Machine-learning estimates, not calculations

When tetragonal Na$_{2}$HgO$_{2}$ (001)/tetragonal SrHCl (001) is calculated with ML-estimated r2SCAN+rVV10, the work of separation W$_{sep}$ is 0.17 J/m².

When face-centered cubic Pd (100)/orthorhombic Ti$_{6}$Ge$_{5}$ (011) is calculated with ML-estimated r2SCAN+rVV10, the work of separation W$_{sep}$ is 4.45 J/m².

We ran ML-estimated r2SCAN+rVV10 on cubic GaAs (100)/cubic Ba$_{2}$MgWO$_{6}$ (100) and found that its work of separation W$_{sep}$ is 1.49 J/m².

We ran ML-estimated r2SCAN+rVV10 on cubic MgSe$_{2}$ (100)/tetragonal SnF$_{4}$ (001) and found that its work of separation W$_{sep}$ is 0.22 J/m².

When Pmmn Cu3Sn(001) on P63/mmc MoSe2(0001) is calculated with ML-estimated r2SCAN+rVV10 (remark: this method failed a lab check: work of separation), the work of separation W$_{sep}$ is 0.43 J/m².

We ran ML-estimated r2SCAN+rVV10 on orthorhombic Cu$_{3}$Sn (001)/tetragonal CoSn$_{2}$ (100) and found that its work of separation W$_{sep}$ is 1.4 J/m².

We ran ML-estimated r2SCAN+rVV10 on rhombohedral perovskite CsGeI$_{3}$ (11$\bar{2}$0)/orthorhombic Rb$_{2}$P$_{3}$ (111) and found that its work of separation W$_{sep}$ is 0.36 J/m².

When L12 ScRh$_{3}$ (100)/hexagonal V$_{2}$AlC (10$\bar{1}$0) is calculated with ML-estimated r2SCAN+rVV10, the work of separation W$_{sep}$ is 3.75 J/m².

We ran ML-estimated r2SCAN+rVV10 on body-centered cubic Na (100)/wolframite-type ZnWO$_{4}$ (010) (remark: this method failed a lab check: work of separation) and found that its work of separation W$_{sep}$ is 0.7 J/m².

We ran ML-estimated r2SCAN+rVV10 on emplectite BiCuS$_{2}$ (001)/orthorhombic BaNb$_{2}$O$_{6}$ (001) and found that its work of separation W$_{sep}$ is 0.99 J/m².

When cubic Pd$_{13}$Te$_{3}$ (111)/orthorhombic SrSn (010) is calculated with ML-estimated r2SCAN+rVV10, the work of separation W$_{sep}$ is 2.15 J/m².

We ran ML-estimated r2SCAN+rVV10 on Pbcn Mo2C(111) on Fm-3m Co(111) and found that its work of separation W$_{sep}$ is 3.77 J/m².